Properties predicted by machine learning for possibly hypothetical materials (not calculations)

We ran ML-DFT-r2SCAN on C16H26Cl2Lu4O4Au (P-1) and found that its non-SOC r2SCAN band gap is 3.0 eV.
We ran ML-DFT-r2SCAN on Bi2TeSe2 (R-3m) and found that its non-SOC r2SCAN band gap is 1.0 eV.
When PbAuF6 (I2_12_12_1) is calculated with ML-DFT-r2SCAN, the non-SOC r2SCAN band gap is 1.0 eV.
When MgSn(H2PO2)6 (R-3) is calculated with ML-DFT-r2SCAN, the non-SOC r2SCAN band gap is 5.3 eV.
We ran ML-DFT-r2SCAN on Sc2ReO5 (I4/m) and found that its non-SOC r2SCAN band gap is 1.0 eV.
When KGeO4 (R-3) is calculated with ML-DFT-r2SCAN, the non-SOC r2SCAN band gap is 2.9 eV.
We ran ML-DFT-r2SCAN on Sr3Al2Tl3Hg2P5Se20 (C2/c) and found that its non-SOC r2SCAN band gap is 1.9 eV.
When Y2Zr2O2N2I3F (P-3m1) is calculated with ML-DFT-r2SCAN, the non-SOC r2SCAN band gap is 1.1 eV.
When HgS3 (C2) is calculated with ML-DFT-r2SCAN, the non-SOC r2SCAN band gap is 1.5 eV.
We ran ML-DFT-r2SCAN on AgHgSCl (Pbam) and found that its non-SOC r2SCAN band gap is 1.6 eV.
When Bi2Cu2HfO4Se2 (C2) is calculated with ML-DFT-r2SCAN, the non-SOC r2SCAN band gap is 0.8 eV.
When C19H12BrN (P-1) is calculated with ML-DFT-r2SCAN, the non-SOC r2SCAN band gap is 2.5 eV.
When Ni2GeF8 (C2/m) is calculated with ML-DFT-r2SCAN, the non-SOC r2SCAN band gap is 3.7 eV.
When Na2Co2S3O (P21/c) is calculated with ML-DFT-r2SCAN, the non-SOC r2SCAN band gap is 0.7 eV.
We ran ML-DFT-r2SCAN on Ra2ScPaO6 (Fm-3m) and found that its non-SOC r2SCAN band gap is 3.7 eV.
We ran ML-DFT-r2SCAN on Cd2GeTe4 (I-42m) and found that its non-SOC r2SCAN band gap is 1.1 eV.